Estimates from a network trained on simulations for materials that may not exist:

With ML-HSE06 + spin-orbit coupling, we obtain for ZnSe/In0.5Al0.5As0.375P0.625 on Zn0.75Cd0.25Se(001) (remark: this method failed a lab check) a valence-band edge of ZnSe above that of In₀.₅Al₀.₅As₀.₃₇₅P₀.₆₂₅ of -0.34 eV.
With ML-r2SCAN, we obtain for ZrAl₃ [R3] (remark: without LO-TO splitting) a maximum zone-center phonon frequency (no LO-TO splitting) of 355 cm⁻¹.
With ML-r²SCAN with HSE06 band edges, we obtain for a substitutional Fe impurity at the Zn site in ZnS [P6₃mc] (in the growth limit that most favours this defect) (remark: further charges may be stable) a defect formation energy with E_F halfway between the VBM and CBM of 0.26 eV.
Calculations on LiMgCr₄Se₈ [F4̄3m] with ML-PBEsol yield a G of 19.4 GPa.
Calculations on Ba₄Hf₂Fe₃O₁₅ [P6₃mc] with ML-HSE06 yield a predicted band-gap energy of 0.56 eV.
Calculations on Ca₂ZnHgS₄ [I4̄2m] with ML-GW (G0W0@HSE06) yield a predicted band-gap energy of 3.37 eV.
Calculations on Rh on Sn's site in Cu2MgSnS4 [I-42m] with ML-DD-RSH-CAM (remark: further charges may be stable) yield a (−/0) charge transition level above the VBM of 1.33 eV.
With ML-r²SCAN+rVV10, we obtain for amorphous Hf₀.₆₄Al₀.₂₈Si₀.₀₈O₁.₈₆ (remark: a learned potential made the glass) a formation energy relative to the pure elements of -3.53 eV per atom.
Calculations on a largely disordered MgRu/amorphous ZrO₂ stack, with 2 O/nm² at the interface with ML-r2SCAN (remark: a learned potential made the glass) yield a work per unit area to separate the interface without relaxation of 4.19 J/m^2.
With ML-HSE06, we obtain for Dy₃BeCrS₇ (112̄1) [P6₃] (from the bulk band edges) (remark: 4f levels left out) a VBM depth below vacuum of 5.95 eV.
Calculations on Ba₄Hf₄Zn₅In₁₉ [P4/mmm] with ML-r2SCAN yield a predicted band-gap energy of 0.00 eV.
Calculations on a GaN channel with an amorphous Si₀.₈Tm₀.₂O₁.₉ dielectric with ML-r²SCAN with hybrid band edges (remark: a learned potential made the glass; this method failed a lab check; 4f levels left out) yield a conduction-band edge of Si₀.₈Tm₀.₂O₁.₉ above that of GaN of 3.56 eV.
Calculations on C3H2N6O2 [P212121] (at 300 K) with ML-r2SCAN yield an isotopically pure lattice thermal conductivity of 1.75 W m⁻¹ K⁻¹.
Calculations on the CaWO₄(112) (scheelite structure)/Ni(111) interface with ML-r²SCAN+rVV10 with HSE06 band edges yield an n-SBH of 1.42 eV.
With ML-r2SCAN, we obtain for LiPtSbS₃ [P2₁2₁2₁] a G of 16.1 GPa.
Calculations on YPt₃ in contact with Ge(001) with ML-r²SCAN with HSE06 band edges (remark: this method failed a lab check) yield an n-SBH of 0.57 eV.
Calculations on Zr₂V₄Al₃N₃ [C2/c] with ML-r2SCAN yield a plasma frequency of 1.90 eV.
With ML-r2SCAN, we obtain for the (111) surface of BNO4 [P21] (from the bulk band edges) a VBM depth below vacuum of 8.76 eV.
Calculations on a vacancy on the N sublattice in Al₂(CN₂)₃ [R3̄c] with ML-r²SCAN with HSE06 band edges (remark: further charges may be stable) yield a (−/0) charge transition level above the VBM of 3.84 eV.
Calculations on CsRbTl₂Se₄O₁₆ [Cc] with ML-r2SCAN yield an effective mass of a hole (m*_h) of 13.1 mₑ.
With ML-r²SCAN+rVV10, we obtain for Cs2CdTiO4 [Fddd] an electron band mass of 0.54 mₑ.
With ML-r²SCAN+rVV10, we obtain for a Cmcm CsCuO(100)/R3̄c Ti₂O₃(011̄2) junction (remark: this method failed a lab check) an ideal work of separation of 1.11 J/m^2.
With ML-r²SCAN+rVV10, we obtain for an Im3̄m W(111)/R3̄m CdCl₂(0001) junction, lattice match 2 (remark: this method failed a lab check) an ideal work of separation of 0.65 J/m^2.
Calculations on TbMgLa (0001) [P6₃/mmc] with ML-r2SCAN yield a surface energy per unit area of 0.94 J/m^2.